# A fitted model's guesses for materials that may not exist (not calculations)

KAgFe2S4 (potassium silver iron sulfide) (space group I-4) by ML-r²SCAN → energy of the lowest non-ferromagnetic order relative to the ferromagnetic state -448 meV per magnetic atom
HfGeS3 (space group Pnma), Rh on Ge's site, in the growth that favours it most by ML-r2SCAN+rVV10 with HSE06 band edges (remark: further charges may be stable) → formation energy (charge -1, Fermi level at VBM) 2.47 eV
(10-10) intermetallic Fe7Ir16Au surface (space group P6_222) by ML-r²SCAN → mean in-plane tensile surface stress 2.23 N/m
Fm-3m NbC(100) on Fm-3m MnSe(100) by ML-r2SCAN+rVV10 → shortest interatomic distance across the interface 2.27 angstrom